Approximate values: calculated results with some random noise added.

Density functional theory with approximate r2SCAN+rVV10 with HSE06 band edges puts the valence offset (film less substrate) for P42/nmc HfO2(101) on F-43m AgI(110) at about -2.88 eV.
Based on approximate r2SCAN (VASP, relaxed), the shift of the electron barrier for P_Ge at the a-Ti₀.₅₀(Si,Ge)0.50/Si₀.₅Ge₀.₅ contact (plane 2, site 1, 2 Ge + 2 Si neighbours, sample 2) is estimated at -0.11 eV.
Evaluating the conduction offset (film less substrate) for orthorhombic ScAlN₂(110) [wurtzite (10-10)] covered by tetragonal LaCuOSe(102) with approximate r2SCAN+rVV10 with HSE06 band edges gives about -1.42 eV.
The approximate r²SCAN number for the binding energy (positive if they attract) (Si_La(+1) + v_O(+1) → Si_La–v_O(+2)) of a vacancy–Si defect pair (v_O–Si_La) in hexagonal La₂O₃ is 0.22 eV.
What does approximate r2SCAN (Ansatz, on a learned potential's structure, mesh ang: 32) give for the segregation energy per defect of a Σ5(310) grain boundary in Mo with S in hole 1? about -2.75 eV.
For the binding energy (positive if they attract) (between neutral defects) of a Se–Re defect pair (Se_S–Re_Mo) in 2H-MoS₂ (P6₃/mmc) (remark: the donor level of Re_Mo is probably too deep), approximate HSE yields -0.02 eV.
The approximate HSE data give the transition level below conduction band (-2/-3) for a vacancy of Mo next to interstitial H in 2H-MoS2 (P63/mmc) (remark: v_Mo–H_i(-3) may not be converged) as 0.2 eV.
Turning to a GaP₀.₂₅As₀.₇₅/GaP₀.₁₂₅As₀.₈₇₅ heterostructure on GaAs(001), the approximate HSE06 + spin-orbit coupling electron barrier from the first layer into the second amounts to 0.2 eV.
In the approximate r²SCAN description of a N–Hf defect pair (N_O–Hf_Si) in α-quartz SiO₂ (P3₂21), the lowest energy found relative to the nearest pair (charge -1, 3.53 Å apart) is -0.84 eV.
Going by approximate HSE, the partition energy (inside Si0.5Ge0.5 less inside Ge) for the Na interstitial at the interface between Si₀.₅Ge₀.₅ and the Ge(001) substrate (at a coverage of 1.55 × 10¹⁴ atoms cm⁻²) (remark: the alloy is an ordered stand-in) should be -0.04 eV.
Turning to Ga on Zn's site next to S on O's site in wurtzite ZnO (P63mc), the approximate r²SCAN binding energy (positive if they attract) (Ga_Zn(+1) + S_O(0) → Ga_Zn–S_O(+1)) amounts to -0.05 eV.
Turning to In in place of Al or Ga at the interface of Al0.25Ga0.75N on GaN(0001) (0.71×10¹⁴ per cm²), the approximate r²SCAN shift of the band offsets (Al0.25Ga0.75N less GaN) amounts to about -0.04 eV.
